Throughout this document, values are a machine-learned model's estimates of what the named functional would produce, not calculations or measurements. Some random noise has been added.

The ML-HSE06 association energy (energy released on pairing, with all species neutral) for SiGe (F-43m) with the Ga-on-Ge substitution sitting right next to the Nb_Ge substitutional defect is 1.4 eV.
Within the ML-HSE06 approximation, the incremental interstitial binding energy for a single Nb interstitial trapped by a monovacancy with two Si substituted in its first shell in germanium (remark: all defects neutral) takes the value about 3.0 eV.
ML-HSE06 pair binding energy (energy of the isolated neutral defects minus that of the neutral pair) for W substituting for Si and the Al_Ge substitutional defect side by side in SiGe, ordered as zinc blende (the real alloy is random): about 0.2 eV.
With the ML-HSE06 functional, the sequential binding energy (energy with which the preformed neutral cluster holds one further neutral interstitial) for the dopant-decorated vacancy SnV in Si (Fd-3m) after capturing the Sc interstitial works out to 2.7 eV.
Our ML-HSE06 estimate of the interstitial trapping energy (energy before capture minus energy after, neutral charge states throughout) for Si (Fd-3m) containing the Sc_i defect attached to a cluster of one As substituted next to a vacancy is 3.4 eV.
[ML-HSE06] The stepwise interstitial binding energy for the SeV complex in germanium with the N_i defect attached (remark: all defects neutral) is 3.0 eV.
In the case of the 1NN complex of the Ti-on-Si substitution with the Na interstitial in Si (Fd-3m), the binding energy (cost of moving the two defects far apart, all species neutral) from ML-HSE06 is 0.70 eV.
Modelling SiGe, ordered as zinc blende (the real alloy is random) containing Mg at a site normally held by Si and the Na-on-Ge substitution as nearest neighbours with ML-HSE06, one finds that the binding energy (energy released when two neutral defects form a neutral pair) is about 2.0 eV.
Estimated defect-pair binding energy (all species neutral, positive for attraction) for Hf occupying one Si site paired with Cr at a site normally held by Si at nearest-neighbour distance in SiGe (ML-HSE06): 0.3 eV.
The ML-HSE06 value of the binding energy (cost of moving the two defects far apart, all species neutral) for the nearest-neighbour pair of O at a site normally held by Si and a single W interstitial in SiGe (F-43m) is 2.0 eV.
In the case of one C atom in an interstitial position added to the vacancy-centred Te3V cluster in Ge (remark: all defects neutral), the interstitial trapping energy from ML-HSE06 is 1.0 eV.
The ML-HSE06 prediction for the complex binding energy (sum of the two neutral formation energies minus that of the neutral pair) of P occupying one Si site immediately neighbouring the Na interstitial in SiGe is 0.4 eV.
If ML-HSE06 is used for the nearest-neighbour pair of Te occupying one Si site and a substitutional F atom in silicon, the resulting association energy (energy released on pairing, with all species neutral) is 2.2 eV.
For the Al-on-Ge substitution with one Hf atom in place of a host Ge atom as its nearest neighbour in germanium, the binding energy (separated minus paired, all defects neutral) at the ML-HSE06 level of theory is -0.21 eV.
The predicted pair binding energy (energy of the isolated neutral defects minus that of the neutral pair) for Sr on the Ge sublattice directly beside H on a host lattice site in Ge (Fd-3m), using ML-HSE06, is 2.37 eV.
What does ML-HSE06 give for the cluster binding energy (isolated neutral vacancy and dopants minus the neutral cluster) of the P4V complex in silicon? 6.8 eV.
For the nearest-neighbour pair of substitutional N on the Si site and one Ta atom in an interstitial position in Si (Fd-3m), the pair binding strength (energy by which the neutral pair lies below its separate neutral constituents) at the ML-HSE06 level of theory is about 2.7 eV.
For silicon containing Al at an interstitial site and interstitial Mn as nearest neighbours, the neutral complex binding energy at the ML-HSE06 level of theory is 1.5 eV.
